{"formula": "GdGaGe", "sg": "P6/mmm, hexagonal", "xc": "ML-DFT (r2SCAN)", "imaginary dielectric function ε2(633 nm)": 20.5}
{"formula": "Th2Ga14HgTe7", "sg": "Fm-3m, cubic", "xc": "ML-DFT (r2SCAN)", "imaginary dielectric function ε2(633 nm)": 24.9}
{"formula": "YMg2Pd", "sg": "Cmcm, orthorhombic", "xc": "ML-DFT (r2SCAN)", "imaginary dielectric function ε2(633 nm)": 16.7}
{"formula": "Sc6BiSb3O2", "sg": "C2/m, monoclinic", "xc": "ML-DFT (r2SCAN)", "imaginary dielectric function ε2(633 nm)": 12.4}
{"formula": "Ce5Ge3C", "sg": "Pm, monoclinic", "xc": "ML-DFT (r2SCAN)", "imaginary dielectric function ε2(633 nm)": 17.1}
{"formula": "Zr6VFe9Co2Si5", "sg": "I4mm, tetragonal", "xc": "ML-DFT (r2SCAN)", "imaginary dielectric function ε2(633 nm)": 25.8}
{"formula": "TaPd2S3", "sg": "P21/m, monoclinic", "xc": "ML-r2SCAN+rVV10", "imaginary dielectric function ε2(633 nm)": 7.9}
{"formula": "Hf2Co2Al", "sg": "Immm", "xc": "ML-DFT (r2SCAN)", "imaginary dielectric function ε2(633 nm)": 21.4}
{"formula": "BaMg2Ga16NiW6", "sg": "C2/m, monoclinic", "xc": "ML-DFT (r2SCAN)", "imaginary dielectric function ε2(633 nm)": 22.7}
{"formula": "Nb4CuSn2", "sg": "Cmmm, orthorhombic", "xc": "ML-DFT (r2SCAN)", "imaginary dielectric function ε2(633 nm)": 24.2}
{"formula": "Sr2Rh4AgGa3", "sg": "P-4m2, tetragonal", "xc": "ML-DFT (r2SCAN)", "imaginary dielectric function ε2(633 nm)": 18.1}
{"formula": "LiLaMg2Al4", "sg": "Cmmm, orthorhombic", "xc": "ML-DFT (r2SCAN)", "imaginary dielectric function ε2(633 nm)": 28.6}
{"formula": "Er2CuGe6", "sg": "Amm2, orthorhombic", "xc": "ML-DFT (r2SCAN)", "imaginary dielectric function ε2(633 nm)": 25.3}
{"formula": "Ga10Fe3Co2Pt5", "sg": "I4/mmm", "xc": "ML-DFT (r2SCAN)", "imaginary dielectric function ε2(633 nm)": 19.8}
{"formula": "MoCrFe2", "sg": "R3, rhombohedral", "xc": "ML-DFT (r2SCAN)", "imaginary dielectric function ε2(633 nm)": 34.1}
{"formula": "HfNb2Ga4", "sg": "I4/mmm", "xc": "ML-DFT (r2SCAN)", "imaginary dielectric function ε2(633 nm)": 20.2}
{"formula": "MgAu4Sb", "sg": "C2/m, monoclinic", "xc": "ML-DFT (r2SCAN)", "imaginary dielectric function ε2(633 nm)": 21.5}
{"formula": "La5Ir4Zn", "sg": "P4/mmm, tetragonal", "xc": "ML-DFT (r2SCAN)", "imaginary dielectric function ε2(633 nm)": 17.7}
{"formula": "Pt5RbGe", "sg": "P4/mmm, tetragonal", "xc": "ML-DFT (r2SCAN)", "imaginary dielectric function ε2(633 nm)": 20.4}
{"formula": "Sc8AsP3Te4", "sg": "R-3m, rhombohedral", "xc": "ML-r2SCAN+rVV10", "imaginary dielectric function ε2(633 nm)": 9.3}
{"formula": "Hf3Sc2Ta10Mo15", "sg": "P1, triclinic", "xc": "ML-DFT (r2SCAN)", "imaginary dielectric function ε2(633 nm)": 20.3}
{"formula": "ScTi3Ni4", "sg": "R-3m, rhombohedral", "xc": "ML-DFT (r2SCAN)", "imaginary dielectric function ε2(633 nm)": 13.7}
{"formula": "CaCuP2", "sg": "I4/mmm", "xc": "ML-DFT (r2SCAN)", "imaginary dielectric function ε2(633 nm)": 4.1}
{"formula": "Zr8Rh", "sg": "I4/mmm, tetragonal", "xc": "ML-DFT (r2SCAN)", "imaginary dielectric function ε2(633 nm)": 19.9}
{"formula": "Sc2CuRh", "sg": "Fm-3m, cubic", "xc": "ML-DFT (r2SCAN)", "imaginary dielectric function ε2(633 nm)": 8.1}
{"formula": "SrAgAu2Al", "sg": "I-4m2", "xc": "ML-DFT (r2SCAN)", "imaginary dielectric function ε2(633 nm)": 12.3}
{"formula": "Nb10Zn18Bi2Mo3Pd18", "sg": "P4mm", "xc": "ML-DFT (r2SCAN)", "imaginary dielectric function ε2(633 nm)": 24.7}
{"formula": "Sr6Mn9Ga3Si8Sn4", "sg": "P-4m2", "xc": "ML-DFT (r2SCAN)", "imaginary dielectric function ε2(633 nm)": 18.0}
{"formula": "SrRu2Zn2C", "sg": "P4/mmm, tetragonal", "xc": "ML-DFT (r2SCAN)", "imaginary dielectric function ε2(633 nm)": 14.3}
{"formula": "Ta4Ni2Si5", "sg": "P2/m, monoclinic", "xc": "ML-DFT (r2SCAN)", "imaginary dielectric function ε2(633 nm)": 22.1}
{"formula": "Hf5Ge2Zn2", "sg": "Cmce", "xc": "ML-DFT (r2SCAN)", "imaginary dielectric function ε2(633 nm)": 16.1}
{"formula": "Co5Ni7Ru", "sg": "P-4m2, tetragonal", "xc": "ML-DFT (r2SCAN)", "imaginary dielectric function ε2(633 nm)": 28.1}